## Hf$_{4}$Ge$_{2}$N$_{3}$ (space group P6$_{3}$/mmc)
ML-r²SCAN results
remark: probably metallic, and in good metals electrons carry most of the heat
minimum lattice thermal conductivity: 1.05 W/(m K)

## BiTiSbO$_{6}$ (space group P1)
ML-r²SCAN results
minimum lattice thermal conductivity: 1.19 W/(m K)

## CoAs$_{2}$S$_{2}$O$_{10}$ (space group P-3m1)
ML-r2SCAN+U results
minimum lattice thermal conductivity: 1.39 W/(m K)

## CaZnPtAu (space group Amm2)
ML-r²SCAN results
remark: probably metallic, and in good metals electrons carry most of the heat
minimum lattice thermal conductivity: 0.512 W/(m K)

## AgCo2Te4 (space group Fd-3m)
ML-r²SCAN results
remark: probably metallic, and in good metals electrons carry most of the heat
minimum lattice thermal conductivity: 0.496 W/(m K)

## Mn$_{6}$Ga$_{2}$Ni$_{8}$As$_{3}$ (space group Fmmm)
ML-r²SCAN results
remark: probably metallic, and in good metals electrons carry most of the heat
minimum lattice thermal conductivity: 1.05 W/(m K)

## BaLa$_{2}$Sb$_{2}$ (space group P4/mbm)
ML-r2SCAN+rVV10 results
remark: probably metallic, and in good metals electrons carry most of the heat
minimum lattice thermal conductivity: 0.405 W/(m K)

## La2Mn3AuGe4 (space group P-4m2)
ML-r²SCAN results
remark: probably metallic, and in good metals electrons carry most of the heat
minimum lattice thermal conductivity: 0.736 W/(m K)

## NbVMgPt (space group Pmmm)
ML-r²SCAN results
remark: probably metallic, and in good metals electrons carry most of the heat
minimum lattice thermal conductivity: 0.90 W/(m K)

## Tm$_{4}$In$_{4}$BiSb (space group Cmcm)
ML-r²SCAN results
remark: probably metallic, and in good metals electrons carry most of the heat
minimum lattice thermal conductivity: 0.452 W/(m K)

## TaIr$_{4}$Si$_{8}$ (space group R-3m)
ML-r²SCAN results
remark: probably metallic, and in good metals electrons carry most of the heat
minimum lattice thermal conductivity: 1.06 W/(m K)

## CoGe$_{2}$Pb$_{3}$ (space group Imm2)
ML-r²SCAN results
remark: probably metallic, and in good metals electrons carry most of the heat
minimum lattice thermal conductivity: 0.365 W/(m K)

## Rb2Au3K (space group Pmma)
ML-r²SCAN results
minimum lattice thermal conductivity: 0.258 W/(m K)

## Mn$_{2}$HfS$_{6}$ (space group C2/m)
ML-r2SCAN+rVV10 results
minimum lattice thermal conductivity: 0.644 W/(m K)

## Ti$_{3}$Zr$_{3}$GaP$_{2}$ (space group P-62m)
ML-r²SCAN results
remark: probably metallic, and in good metals electrons carry most of the heat
minimum lattice thermal conductivity: 1.19 W/(m K)

## Ba$_{2}$HfN$_{3}$ (space group P-1)
ML-r²SCAN results
minimum lattice thermal conductivity: 0.656 W/(m K)